The (11-3) surface of Hf7PbO16 (P-1) was studied in ML-r²SCAN, where its estimated energy gap at the surface equals 1.95 eV.
The (010) surface plane of BaVO<sub>2</sub>(PO<sub>4</sub>) (#14) was studied in ML-r²SCAN, where its estimated energy gap at the surface equals 2.45 eV.